Neural-network predictions (not first-principles results)

ML-r²SCAN+rVV10 run on bilayer InSe (remark: this method failed a lab check) finished: reversible work of separation per unit interface area = 0.240 J/m²
ML-r²SCAN+rVV10 run on bilayer PdTe (remark: this method failed a lab check) finished: reversible work of separation per unit interface area = 0.761 J/m²
ML-r²SCAN+rVV10 run on bilayer InTe (remark: this method failed a lab check) finished: reversible work of separation per unit interface area = 0.229 J/m²
ML-r²SCAN+rVV10 run on bilayer MgTl2Se4 (remark: this method failed a lab check) finished: reversible work of separation per unit interface area = 0.275 J/m²
ML-r²SCAN+rVV10 run on bilayer MnI2O6 (remark: this method failed a lab check) finished: reversible work of separation per unit interface area = 0.732 J/m²
ML-r²SCAN+rVV10 run on bilayer CrOBr (remark: this method failed a lab check) finished: reversible work of separation per unit interface area = 0.251 J/m²
ML-r²SCAN+rVV10 run on bilayer TaSe2Cl2 (remark: this method failed a lab check) finished: reversible work of separation per unit interface area = 0.234 J/m²
ML-r²SCAN+rVV10 run on bilayer TaNi2TeSe (remark: this method failed a lab check) finished: reversible work of separation per unit interface area = 0.366 J/m²